compound  space group  case  method  formation energy E_f [eV]
CaGd3Y4N8  R-3m, no. 166  neutral nitrogen vacancy, N-rich growth conditions  ML-DFT (r2SCAN)  0.20
LiRh3O6  C2/m, no. 12  neutral oxygen vacancy, O-rich growth conditions  ML-DFT (r2SCAN)  2.34
AcPd2Sn  P63/mmc  neutral Pd vacancy, Pd-rich  ML-DFT (r2SCAN)  1.21
In6Cu3TeS14  P-1, no. 2  neutral sulfur vacancy, S-rich growth conditions  ML-r²SCAN+rVV10  0.21
Pr2Zn2I  P63/mmc  neutral I vacancy, I-rich  ML-r²SCAN+rVV10  3.38
Hf2Co21B6  Fm-3m, no. 225  neutral hafnium vacancy, Hf-rich growth conditions  ML-DFT (r2SCAN)  3.24
TlCdBr2F  P21/m  neutral Br vacancy, Br-rich  ML-r²SCAN+rVV10  3.10
BeCN2  P-3c1, no. 165  neutral carbon vacancy, C-rich growth conditions  ML-DFT (r2SCAN)  2.79